formula  space group  theory  bulk modulus [GPa]
La5GeS4  I4/mmm  ML-r2SCAN+rVV10  80
intermetallic Y2Ag2Au  I4mm  ML-r²SCAN  84